Estimates for ideal, clean interfaces

LaOBr(001) [P4/nmm] grown on Ba3TiS5(001) [I4/mcm]
functional: ML-r2SCAN+rVV10
work of separation: 0.48 J m-2

Y2C(10-14) [R-3m] grown on Ti2InN(0001) [P6_3/mmc]
functional: ML-r2SCAN+rVV10
work of separation: 2.71 J m-2

YSi2(001) [I4_1/amd] grown on NdS(100) [Fm-3m]
functional: ML-r2SCAN+rVV10
work of separation: 1.44 J m-2

I4/mmm TiAl3(112) on P6/mmm SrAg5(11-21)
functional: ML-r2SCAN+rVV10
work of separation: 2.07 J m-2

Zr(0001)/B-terminated Ta2B(001) interface
functional: ML-r2SCAN+rVV10
remark: this method has passed no lab check, and failed one on pairs that react
work of separation: 4.6 J m-2

TaN(11-20) [P-62m] grown on SrSe(100) [Fm-3m]
functional: ML-r2SCAN+rVV10
remark: this method failed a lab check: work of separation
work of separation: 0.77 J m-2

NdHg(100) [Pm-3m] grown on TbHg(110) [Pm-3m]
functional: ML-r2SCAN+rVV10
work of separation: 2.3 J m-2

Hf5Si3(0001) [P6_3/mcm] grown on Pt2Te3(0001) [R-3m]
functional: ML-r2SCAN+rVV10
work of separation: 2.13 J m-2

ThRh3(100) [Pm-3m] grown on NaHF2(01-12) [R-3m]
functional: ML-r2SCAN+rVV10
remark: this method failed a lab check: work of separation
work of separation: 0.44 J m-2

F-43m AlSb(110) on F-43m ZnS(110)
functional: ML-r2SCAN+rVV10
work of separation: 0.47 J m-2

ZrO2(100) [P4_2/nmc] grown on Sr2GeSe4(100) [Ama2]
functional: ML-r2SCAN+rVV10
work of separation: 0.84 J m-2

Fm-3m Th(100) on Fm-3m NbN(100)
functional: ML-r2SCAN+rVV10
work of separation: 2.63 J m-2

Al(100) [Fm-3m] grown on Ru(10-11) [P6_3/mmc]
functional: ML-r2SCAN+rVV10
work of separation: 4.79 J m-2

Sn(100) [I4_1/amd] grown on CrB(010) [Cmcm]
functional: ML-r2SCAN+rVV10
work of separation: 3.21 J m-2

MgI2(0001) [P-3m1] grown on DyCl3(021) [Cmcm]
functional: ML-r2SCAN+rVV10
work of separation: 0.11 J m-2

Ga(111) [Cmce] grown on YGe3(001) [Cmcm]
functional: ML-r2SCAN+rVV10
work of separation: 1.59 J m-2

Y2C(0001) [R-3m] grown on Si(110) [Fd-3m]
functional: ML-r2SCAN+rVV10
remark: this method failed a lab check: work of separation
work of separation: 3.31 J m-2

Ni2B(110) [I4/mcm] grown on Ti2N(110) [P4_2/mnm]
functional: ML-r2SCAN+rVV10
work of separation: 4.97 J m-2

Pm-3n W(100) on Pnma SrNbO3(101)
functional: ML-r2SCAN+rVV10
work of separation: 3.21 J m-2

Pm-3m RuAl(100) on P4132 Mo3Al2C(100)
functional: ML-r2SCAN+rVV10
work of separation: 6.58 J m-2

P63/mmc Tm(10-11) on Pm-3m MgPd(110)
functional: ML-r2SCAN+rVV10
work of separation: 2.55 J m-2

Ti5Si3(10-10) [P6_3/mcm] grown on Na2PtO2(001) [Immm]
functional: ML-r2SCAN+rVV10
remark: this method failed a lab check: work of separation
work of separation: 2.27 J m-2

FeNi(101) [P4/mmm] grown on MnAl(001) [P4/mmm]
functional: ML-r2SCAN+rVV10
work of separation: 4.14 J m-2

Ia-3 Dy2O3(110) on Pm-3m LaAlO3(110)
functional: ML-r2SCAN+rVV10
work of separation: 1.73 J m-2